Properties predicted by machine learning for real and hypothetical materials

a-ZrO2 with a crystalline RuScC2 metal gate; ML-DFT (r2SCAN) (remark: a learned potential made the glass; this method failed a lab check); effective work function (EWF) 3.77 eV